ML-r²SCAN+rVV10 predicts that ZnHg2BTe3Se (0001) (#156) has an ionization energy of 5.0 eV.

an ML model of a learned potential predicts that amorphous Si72Al19Y9 oxide has a density of 2.5 g/cm³.

ML-HSE06 + spin-orbit coupling gives a GaAs/InGaAs (In content 62.5%) heterostructure grown on In0.625Al0.375As(001) (remark: this method failed a lab check) a hole barrier from the first layer into the second of 0.2 eV.

an ML model of the study of a defect (r²SCAN, against HSE06's band edges) predicts that Ni(Ti) in BeAl2TiN4 (#7) (remark: further charges may be stable) has a defect's formation energy in mid-gap, under the growth that favours it of 3.3 eV.